compound & theory & remark & E$_c$(second layer) - E$_c$(first layer) [eV] \\
\hline
GaP$_{1-x}$Sb$_x$ (x = 0.625)/CdS$_{1-x}$Se$_x$ (x = 0.4375) heterojunction, coherently strained to (110)-oriented AlAs$_{0.4375}$P$_{0.5625}$ & ML-HSE06 with spin–orbit coupling & this method failed a lab check & -0.54 \\